* Ca-terminated orthorhombic perovskite-type CaSnO3(010) covered by Ir(111): ML-r²SCAN+rVV10 with HSE06 band edges n-type Schottky barrier 1.00 eV